Estimates, from a fitted model

For each compound: ML-estimated static dielectric constant; ML-estimated formation enthalpy [eV/atom]; ML-estimated thermal conductivity [W/(m K)]; ML-estimated Debye temperature [kelvin]
Na2NClO3 | 5.5, -1.18, 1.5, 300
PbTi0.66Hf0.34O3 | 293, -2.59, 1.7, 290
SmTiTa₀.₆Nb₀.₄O₆ | 33.8, -3.39, 1.7, 450
BaCaO₆Ti₂ | 594, -3.45, 3.3, 500
BaMgO₅Sm₂ (Pnma) | 19.6, -3.46, 2.0, 400
ClF₂O₂Tm | 6.9, -2.27, 1.5, 240
Ba₂P₂Zn (Cmc2₁) | 18.9, -1.05, 1.3, 250
Br₆O₄SiSr₅ | 8.3, -2.81, 1.0, 230
ZrBr₁.₆₀₇₂I₁.₂₆₂₈ | 7.6, -1.41, 1.7, 130
Bi0.5Y0.5PO4 (I41/amd) | 16.4, -2.67, 2.7, 420
CaW₀.₇₅Mo₀.₂₅O₄ | 10.8, -2.75, 2.9, 350
CaNb₂Se₈Zr | 32.0, -1.19, 1.3, 230
Zr₀.₄₂Ti₀.₅₈PbO₃ | 331, -2.59, 1.8, 300
Ca2ZnWO6 | 22.8, -2.72, 2.4, 440
O₉SrTa₂Tm₂ (I4/mmm) | 25.7, -3.52, 1.3, 410
Ca₂CoGe₂O₇ | 12.4, -2.40, 2.4, 370